Output of a DFT surrogate for materials that may not exist (not calculations):

crystalline Tc3Mo/a-Al2O3 stack, interfacial oxygen 2 nm⁻²
functional: ML-r²SCAN
remark: a learned potential made the glass
unrelaxed work of separation: 1.9 J/m²

glassy As52Sb14Te34
functional: ML-r²SCAN+rVV10
remark: a learned potential made the glass
mass density (ρ): 5.4 g/cm³